# Surrogate-model predictions for real and hypothetical materials

Crystal  Symmetry  Theory  Light transmittance τ_v of a 10 nm layer [%]
tetragonal Ti-Co-Rb compound TiCo5Rb  P4/mmm  ML-DFT-r2SCAN  22.7
hexagonal Nb-Ru-In compound Nb2RuIn3  P6_3/mmc  ML-DFT-r2SCAN  22.9
TiNbPt6  P-6m2  ML-DFT-r2SCAN  10.5
orthorhombic Ga6Ge2InMn3Nb24  Imma  ML-DFT-r2SCAN  18.2
Y4Zr4Nb3Mo3  Pm-3  ML-DFT-r2SCAN  18.3
cubic CoHfSiSn  F-43m  ML-DFT-r2SCAN  22.3
Ba2ScTeO6  R-3  ML-DFT-r2SCAN  92
orthorhombic Ca3Co9La9Ni3Pd8  Cmmm  ML-DFT-r2SCAN  24.7
Sc2Zn2Ga  Cmmm  ML-DFT-r2SCAN  33.6
Y4FeCo16Ni3  R-3m  ML-DFT-r2SCAN  21.3
tetragonal Co2MnSiTe  P4/mmm  ML-DFT-r2SCAN  23.9
tetragonal In6Mn3Rh10Zn5Zr12  I4/mmm  ML-DFT-r2SCAN  21.0
tetragonal Ti-Co-Zn compound Ti3Co2Zn  P4/mmm  ML-DFT-r2SCAN  21.4
orthorhombic Ta-Co-Ru-Ir compound TaCoRuIr  Pmmm  ML-DFT-r2SCAN  11.6
orthorhombic Ni-Ga-Al compound Ni5Ga2Al  Cmmm  ML-DFT-r2SCAN  30.5
orthorhombic La-Mg-Zr-Ni compound La3MgZr6Ni51  Immm  ML-DFT-r2SCAN  19.5
tetragonal nickel scandium carbide (NiSc2C2)  I4/mmm  ML-DFT-r2SCAN  35.3
orthorhombic Ba-Ta-Au compound Ba3Ta2Au  Cmmm  ML-DFT-r2SCAN  35.5
tetragonal scandium magnesium hafnium nitride (Sc2MgHfN)  P4/mmm  ML-DFT-r2SCAN  28.0
Ta2TcWO2  P4/nmm  ML-DFT-r2SCAN  22.2
rhombohedral AlFe13Nb2ScZn3  R-3  ML-DFT-r2SCAN  19.6
monoclinic Zr-Sc-Ga-Sn compound ZrSc6Ga4Sn9  Cm  ML-DFT-r2SCAN  17.8
tetragonal hafnium molybdenum germanide (Hf2MoGe)  P4/mmm  ML-DFT-r2SCAN  18.3
orthorhombic CdCoIr6ScSr  Amm2  ML-DFT-r2SCAN  16.1